Crystal; Space group; Functional; Formation energy [eV/atom]
CaGa2H; P3m1; ML-r2SCAN meta-GGA; -0.45
Ta5SeS; I4mm; ML-r2SCAN meta-GGA; -0.52
C9H11BrN2O3; P-1; ML-r2SCAN+rVV10; -0.28
Cu2SnO4; Imma; ML-r2SCAN+U; -1.18
Nb2S; P63/mmc; ML-r2SCAN meta-GGA; -0.71
Mg2Cu8Al; P4/mmm; ML-r2SCAN meta-GGA; -0.06
KAlZrSiN4; P21/m; ML-r2SCAN+rVV10; -1.39
Y6NbC2Se3; C2/m; ML-r2SCAN meta-GGA; -1.20